Estimates for ideal, clean interfaces

Formula & Method & Remark & Work of separation [J/m²] \\
\hline
LiAlO$_2$(100)–Zr(0001) interface & ML-estimated r2SCAN+rVV10 & this method failed a lab check: a work of adhesion's change between two substrates & 0.95 \\